Approximate values from a learned model for real and hypothetical materials:

With ML-r²SCAN, we obtain for amorphous Mo69Ga19N12 (remark: a learned potential made the glass; the modulus is about 15% above a fully relaxed glass's) a Young's modulus E of 177 GPa.